Task: estimate the ML-DFT-r2SCAN result for a-Ti₀.₅₁Si₀.₄₉OxNy (N/(N+O) = 0.08) (remark: a learned potential made the glass).
Answer: formation energy -2.78 eV/atom

Task: estimate the ML-DFT-r2SCAN result for amorphous As70Y20La10 oxide (remark: a learned potential made the glass).
Answer: formation energy -2.39 eV/atom

Q: What does ML-DFT-r2SCAN give for amorphous Y51Al29Ge20 oxide (remark: a learned potential made the glass)?
A: The formation energy is -3.24 eV/atom.

Q: What does ML-DFT-r2SCAN give for a-Ta₀.₇₃Sr₀.₂Ti₀.₀₇OxNy (N/(N+O) = 0.11) (remark: a learned potential made the glass)?
A: The formation energy is -2.76 eV/atom.